Learned estimates of DFT results for materials that may not exist:

With ML-HSE, we obtain for LaPrAg2TeSeO2 [#2] an electronic polarizability of 25.9 Å³ per formula unit.

Calculations on LaNd3O6 [#63] with ML-r²SCAN yield a polaron binding energy for electrons of 153 meV.